formula & symmetry & functional & remark & maximum zone-center phonon frequency (no LO-TO splitting) [cm-1] \\
\hline
BaMgZn2Sn2S8 & Fdd2, No. 43 & ML-r²SCAN+rVV10 & without LO-TO splitting & 403 \\
Sr4MnMo2O9 & P21/m & ML-r²SCAN+U & without LO-TO splitting & 743 \\
Sn2Ru2Se3S5 & P2_1/c, No. 14 & ML-r2SCAN & without LO-TO splitting & 376 \\
W2Si3O12 & Cccm, No. 66 & ML-r2SCAN & without LO-TO splitting & 1200 \\
Cs6Ti2O7 & P2_1/c, No. 14 & ML-r2SCAN & without LO-TO splitting & 805 \\
Ga5As3Se2S & Pmm2 & ML-r2SCAN & without LO-TO splitting & 347 \\
sodium aurate & Pmmm, No. 47 & ML-r2SCAN & without LO-TO splitting & 579 \\
Ba3CdCo2O6 & Pnma, No. 62 & ML-r²SCAN+U & without LO-TO splitting & 632 \\